{"formula": "Sc4Mg5Hf", "sg": "P4/mmm, #123", "xc": "ML-r2SCAN", "plasma frequency ωp [eV]": 3.01}